Calculated results with some random noise added

- monoclinic HfO2 in P21/c, Sn substituting for Hf and the O interstitial side by side: approximate HSE06 binding energy associated with Sn_Hf(0) + O_i(+2) → Sn_Hf–O_i(+2) 0.59 eV
- silicon, Pt_Si-C_i complex: approximate HSE06 (remark: Pt_Si–C_i can rearrange into a lower defect) pair binding energy at total charge +1 1.21 eV
- InGaZnO4 in P2/m, H at an interstitial site immediately neighbouring a single H interstitial, an ordered alloy: approximate HSE06 stabilization energy of the pair in H_i(+1) + H_i(+1) → H_i–H_i(+2) -0.2 eV
- rutile SnO2, Ta_Sn-Zn_Sn pair: approximate HSE06 binding energy (attraction positive) for Ta_Sn(+1) + Zn_Sn(0) → Ta_Sn–Zn_Sn(+1) 0.42 eV
- C, +2 state of Zn in interstitial configuration, diamond-cubic: approximate HSE06 migration enthalpy (in all three dimensions) 1.14 eV
- α-Al2O3 in R-3c, 1NN complex of substitutional C on the Al site with F on the O sublattice: approximate HSE06 (remark: C_Al–F_O can rearrange into a lower defect) binding energy (positive if they attract) (C_Al(0) + F_O(+1) → C_Al–F_O(+1)) 0.69 eV
- zinc-blende InP in F-43m, one O atom in place of a host P atom in the first coordination shell of a vacant In site: approximate HSE06 (remark: O_P–v_In(+2) can rearrange into a lower defect; O_P–v_In can rearrange into a lower defect; the host may rearrange around O_P–v_In(+2); v_In(0) can rearrange into a lower defect; the host may rearrange around v_In(0); v_In can rearrange into a lower defect) complex binding energy with E_F at the valence band's top 1.28 eV
- CaF2 in Fm-3m, vacancy on the F site beside a vacancy on the Ca site: approximate HSE06 energy of the -1/-2 transition below the conduction band bottom 0.23 eV